Output of a DFT surrogate.

ML-r2SCAN gives SbIrPd₆Pt (P2, #3) an incompressibility of 196 GPa. ML-r2SCAN predicts that Y₃SiPdS (Imm2, #44) has an enthalpy of formation of -1.3 eV per atom. ML-r2SCAN predicts that Na7Li4Zn3In7S19 (Imm2) has an effective mass of a hole (m*h) of 1.4 m_e. ML-r2SCAN gives WHf₃N₆ (P-31c, #163) an εs of 61.